Surrogate-model predictions (not simulated directly).

crystal  space group  functional  electron effective mass [electron masses]
CaAlSiS4(SH)  P212121  ML-r2SCAN  0.85